Estimated by a model fitted to DFT

[ML-predicted HSE06] baddeleyite-type HfO2, first-neighbour pair formed by an interstitial Li atom and Te occupying one O site: binding energy (positive if they attract) (Te_O(+2) + Li_i(+1) → Te_O–Li_i(+3)) = -0.02 eV